{"formula": "Pb6BiO7Cl", "sg": "#63", "xc": "ML-r²SCAN+rVV10", "electron effective mass along c [m₀]": 0.46}
{"formula": "LiAgZrF6", "sg": "#163", "xc": "ML-r²SCAN", "electron effective mass along c [m₀]": 0.77}
{"formula": "AcInS3", "sg": "Pna21", "xc": "ML-r²SCAN", "electron effective mass along c [m₀]": 0.50}
{"formula": "YTlS2", "sg": "#160", "xc": "ML-r²SCAN+rVV10", "electron effective mass along c [m₀]": 1.12}
{"formula": "C28H32ClAgN8S4", "sg": "#82", "xc": "ML-r²SCAN+rVV10", "electron effective mass along c [m₀]": 6.8}
{"formula": "Ba2AsP2", "sg": "Fmmm", "xc": "ML-r²SCAN+rVV10", "electron effective mass along c [m₀]": 0.56}
{"formula": "Sr2MgP2", "sg": "#36", "xc": "ML-r²SCAN+rVV10", "electron effective mass along c [m₀]": 0.75}
{"formula": "BaCoF6", "sg": "P2/c", "xc": "ML-r²SCAN+U", "electron effective mass along c [m₀]": 19.9}
{"formula": "KZnAuS2", "sg": "Pc", "xc": "ML-r²SCAN+rVV10", "electron effective mass along c [m₀]": 0.54}
{"formula": "C28H32ClCuI8S4", "sg": "#82", "xc": "ML-r²SCAN+rVV10", "electron effective mass along c [m₀]": 3.0}
{"formula": "TmScS3", "sg": "Pmma", "xc": "ML-r²SCAN", "electron effective mass along c [m₀]": 0.99}
{"formula": "bismuth oxide fluoride (BiOF)", "sg": "#129", "xc": "ML-r²SCAN", "electron effective mass along c [m₀]": 0.91}